Surrogate-model predictions (not simulated directly)

| crystal | space group | theory | estimated band gap [eV] |
|---|---|---|---|
| CrCuMoPSe6 | P42/m | an ML model of an optimally tuned hybrid with spin-orbit coupling | 1.11 |
| C5H8N4O2 | Imm2 | ML-GW (G₀W₀@r²SCAN) | 6.82 |
| CaTi4SnSb2O13 | Pnnm | ML-HSE06 | 2.68 |
| CdInAlTe4 | I-4 | ML-evGW0 | 2.42 |
| Zr5SnGe10O32 | C2/c | ML-HSE06 | 5.40 |
| WP2O7 | P2_1, no. 4 | ML-HSE06 | 1.79 |
| AgCd2InS4 | I-42m, no. 121 | ML-DD-RSH-CAM with spin-orbit coupling | 2.35 |
| Mn2HfSe4 | Pbam, no. 55 | ML-HSE06 | 1.22 |
| Tl2VSe2S | C2/m | ML-HSE06 | 1.34 |
| LuIO3 | F222 | ML-HSE06 | 3.21 |
| SrCaSi | Pnma, no. 62 | ML-HSE06 | 0.87 |
| ZnSb | Pbca, no. 61 | ML-HSE06 | 0.63 |
| Mg2Ge2O7·2H2O | P2_1/c, no. 14 | ML-HSE06 | 5.72 |
| C7H9N3O | P2_1/c, no. 14 | ML-HSE06 | 4.20 |
| MnSnI4 | P-42_1c, no. 114 | ML-HSE06 | 2.85 |
| Rb2PtI4 | I4/mmm, no. 139 | ML-HSE06 | 2.35 |
| CeTh3VBiO12 | P4_2, no. 77 | ML-HSE06 | 2.93 |
| K5CoH8 | Cmmm | ML-HSE06 | 3.73 |
| NaSbSeS | Cc, no. 9 | ML-HSE06 | 1.45 |
| ordered Ta0.25Nb1.75O5 | P6_3, no. 173 | ML-GW (G₀W₀@r²SCAN) | 4.16 |
| CsAuCaS3 | Cmcm, no. 63 | ML-HSE06 | 1.90 |
| Fr2CaHfCoS5 | P2_1/c, no. 14 | ML-HSE06 | 2.55 |
| ZrPbWO5 | I-4 | ML-HSE06 | 0.79 |
| ordered Ba0.5Sr1.5InO3Cl | P-1, no. 2 | ML-HSE06 | 3.77 |